Ru₂CrMg [P4/mmm] by ML-r2SCAN -> bulk modulus B_0 178 GPa
Pt₄NaGe₂ [P4₂/mnm] by ML-r2SCAN -> estimated E_g 0.0 eV
amorphous Y40Si38Al22 oxide by ML-r2SCAN (remark: a learned potential made the glass) -> ΔE_f -3.3 eV per atom
Hg₁₆MnMg₃Se₂₀ [I4mm] by ML-HSE06 -> estimated E_g 0.3 eV